Surrogate-model predictions

film of tetragonal Hf2Ge(112) on MgCu2-type HfMo2(111)
functional: surrogate r2SCAN+rVV10
work of separation: 5.43 J/m²

P63/mmc Ti2GaN(0001) on Pm-3m ZrIr3(111)
functional: surrogate r2SCAN+rVV10
work of separation: 5.45 J/m²

film of A15 Nb3Te(100) on cubic GeTe(100)
functional: surrogate r2SCAN+rVV10
remark: this method failed a lab check: work of separation
work of separation: 2.5 J/m²

film of cubic LuS(100) on TiSi2(001) (Cmcm)
functional: surrogate r2SCAN+rVV10
work of separation: 1.58 J/m²